Estimated by a model fitted to DFT

Calculations on a pair made of substitutional Al on the Ga site and substitutional S on the As site (Al_Ga–S_As) in GaAs (gallium monoarsenide) with estimated HSE06 yield a binding energy (positive if they attract) (Fermi level at the conduction band's bottom) of 0.07 eV.

Calculations on a pair made of interstitial Cu and interstitial Li (Cu_i–Li_i) in baddeleyite-type hafnium dioxide with ML-predicted HSE06 yield a binding energy (positive if they attract) (Cu_i(-1) + Li_i(-1) → Cu_i–Li_i(-2)) of 0.32 eV.

With ML-predicted HSE06, we obtain for a pair made of a C antisite on the Si site and interstitial vanadium in 4H-carborundum a binding energy (positive if they attract) (between neutral defects) of 1.89 eV.

With ML-estimated HSE06, we obtain for a pair made of substitutional C on the O site and substitutional Li on the Si site (C_O–Li_Si) in low quartz (silicon(IV) oxide) a binding energy (positive if they attract) (C_O(-2) + Li_Si(-3) → C_O–Li_Si(-5)) of -4.06 eV.

Calculations on a pair made of a substitutional Zn atom and interstitial Mn (Zn_Si–Mn_i) in Si (elemental silicon) with estimated HSE06 yield a binding energy (positive if they attract) (Zn_Si(-1) + Mn_i(+1) → Zn_Si–Mn_i(0)) of 2.01 eV.

Calculations on interstitial Li next to interstitial Na in beta-Ga2O3 in C2/m with ML-predicted HSE06 yield a binding energy (positive if they attract) (Li_i(+1) + Na_i(+1) → Li_i–Na_i(+2)) of -0.19 eV.

With surrogate HSE06, we obtain for a pair made of substitutional Fe on the Ga site and substitutional Re on the Ga site (Fe_Ga–Re_Ga) in GaN (gallium mononitride) a binding energy (positive if they attract) (Fe_Ga(0) + Re_Ga(+3) → Fe_Ga–Re_Ga(+3)) of 0.03 eV.

With ML-estimated HSE06, we obtain for Ba on In's site next to S on P's site in zinc-blende InP in F-43m a binding energy (positive if they attract) (between neutral defects) of 1.74 eV.

Calculations on a vacancy of Al next to interstitial O in theta-Al2O3 in C2/m with surrogate HSE06 yield a binding energy (positive if they attract) (v_Al(0) + O_i(+1) → v_Al–O_i(+1)) of 2.77 eV.

Calculations on a pair made of substitutional Mg on the Zr site and substitutional W on the Hf site (Mg_Zr–W_Hf) in monoclinic ordered Hf0.5Zr0.5O2 in #7 (an ordered alloy) with ML-predicted HSE06 yield a binding energy (positive if they attract) (Mg_Zr(-2) + W_Hf(-1) → Mg_Zr–W_Hf(-3)) of -0.16 eV.

Calculations on a pair made of substitutional Mg on the Sn site and substitutional W on the Sn site (Mg_Sn–W_Sn) in tetragonal tin(II) oxide with ML-estimated HSE06 yield a binding energy (positive if they attract) (between neutral defects) of 1.28 eV.

Calculations on Fe on Zr's site next to Ti on Zr's site in monoclinic ZrO2 in P21/c with estimated HSE06 yield a binding energy (positive if they attract) (Fe_Zr(+1) + Ti_Zr(+1) → Fe_Zr–Ti_Zr(+2)) of 0.04 eV.